Formula	Space group	Theory	Result
chalcopyrite cadmium silicon diphosphide	-	ML-DFT (r2SCAN)	r2SCAN high-frequency relative permittivity 10
WNi2O5	No. 2	ML-DFT (r2SCAN)	electronic dielectric constant 5.4